Task: estimate the ML model of the study of adsorption in HSE06+D4 (starting from r2SCAN+rVV10's structures) result for the (0001) surface of Ca3SbP (R3c).
Answer: HSE06-D4 adsorption energy of CO -0.69 eV